Estimates, from a fitted model

Columns: ML-estimated E_g [eV]; ML-estimated hardness H [GPa]; ML-estimated mean atomic volume [Å³]; ML-estimated formation enthalpy [eV per atom]
Na0.85Li0.15CoC4O4: 3.77, 3.15, 16.57, -0.9
HfSiTe4: 0.79, 2.23, 29.5, -0.59
Sn0.9Ca0.1Se (Fm-3m, No. 225): 0.58, 0.90, 27.3, -0.55
SnHfSe3: 0.98, 1.30, 26.1, -1.1
In2FeS3.43Se0.57: 1.28, 2.72, 22.7, -0.69
Fe2Ni3P6C6S8: 1.24, 4.82, 17.20, -0.06
La2Bi0.3Sb0.7O2 (I4/mmm, No. 139): 0.57, 4.08, 23.0, -2.9
In0.1Al0.9As0.4P0.6: 2.16, 6.3, 21.8, -0.66